Rough figures, taken from calculations and perturbed at random.

The value we adopt for the approximate PBE0 (5+/3+) CTL above the VBM of C on O's site next to interstitial H in monoclinic ZrO2 (P21/c) (remark: C_O–H_i(+5) may not be converged) is about 2.3 eV.
Going by approximate HSE, the (+/0) CTL above the VBM for the (P$_{C}$ + Al$_{C}$) complex in cubic diamond (carbon) should be about 0.45 eV.
Approximate HSE (2+/+) CTL above the VBM for the (O$_{N}$ + Hf$_{Al}$) complex in aluminum nitride (AlN): about 3.6 eV.
In this work, the (0/2−) CTL above the VBM for the (Zn$_{Al}$ + Si$_{Al}$) complex in α-alumina at the approximate r²SCAN level is 6.49 eV.
In approximate HSE, the (0/−) CTL above the VBM associated with Hf on Al's site next to O on N's site in wurtzite AlN (P63mc) is about 4.2 eV.
The approximate PBE0 functional places the (0/2−) CTL above the VBM for Ge on La's site next to Hf on La's site in hexagonal La2O3 (P-3m1) (remark: the host may rearrange around Ge_La–Hf_La(0); the host may rearrange around Ge_La–Hf_La(-2)) at 4.4 eV.
The (2+/−) CTL above the VBM for B on C's site next to Be on Si's site in 4H-SiC (P63mc) (remark: B_C–Be_Si(+2) can rearrange into a lower defect; B_C–Be_Si(+2) has rearranged away from the named sites; B_C–Be_Si can rearrange into a lower defect), according to approximate HSE, is 0.29 eV.
Question: For O on N's site next to Si on B's site in h-BN (P63/mmc), what is the (+/0) CTL above the VBM in approximate HSE? Answer: 2.51 eV.
The (0/−) CTL above the VBM that approximate PBE0 assigns to the (Li$_{i}$ + C$_{O}$) complex in monoclinic hafnium oxide (P2$_1$/c, monoclinic) is about 3.8 eV.
[approximate HSE] The (0/2−) CTL above the VBM for Vac$_{Se}$ in zinc selenide (ZnSe) (remark: at or just beyond a band edge in HSE06) is about 1.84 eV.
If approximate HSE is used for Mg on Zn's site next to a vacancy of O in wurtzite ZnO (P63mc), the resulting (2+/0) CTL above the VBM is about 1.49 eV.
